Surrogate-model predictions for possibly hypothetical materials (not first-principles results):

[an ML model of a dielectric-dependent hybrid + SOC] interface of LaAl0.75Sc0.25O3 with BaSnO3, (001) orientation, at the in-plane lattice constant of Ba0.5Pb0.5Zr0.5Ge0.5O3 (remark: this method failed a lab check): conduction band offset of BaSnO3 with respect to LaAl0.75Sc0.25O3 = -3.2 eV